Estimates from a network trained on simulations (not calculations):

amorphous Ag73Zn15Hf8Sn4 oxide was studied in ML-r2SCAN+rVV10 (remark: a learned potential made the glass), where its Young's modulus equals 69 GPa. Within ML-r2SCAN+rVV10, amorphous Hf69Si17Al14 oxynitride with 50% N (remark: a learned potential made the glass) is found to have a Young's modulus of 163 GPa.